ML estimates (not simulated directly)

| Crystal | Symmetry | Method | Result |
|---|---|---|---|
| ordered Ge0.75Si3.25Os | Pm-3n | ML-r2SCAN meta-GGA | ħω_p 2.20 eV |
| N3Sn4 | R-3m | ML-r2SCAN meta-GGA | ħω_p 4.24 eV |
| IrRuSb2Te2 | P21 | ML-r2SCAN meta-GGA | ħω_p 2.17 eV |
| Ca5Sr4Mg | P4/mmm | ML-r2SCAN meta-GGA | ħω_p 3.29 eV |
| Ca-Mg-Ag compound CaMgAg | P-62m | ML-r2SCAN meta-GGA | ħω_p 4.70 eV |
| In2BiSe (indium bismuth selenide) | Pm | ML-r²SCAN+rVV10, from the Fermi surface | ⟨ħω_p⟩ 4.56 eV |
| Ti3TaAl2C2 (titanium tantalum aluminum carbide) | P3m1 | ML-r2SCAN meta-GGA | ħω_p 3.45 eV |
| Sr3Mg2In4 | C2/m | ML-r2SCAN meta-GGA | ħω_p 2.87 eV |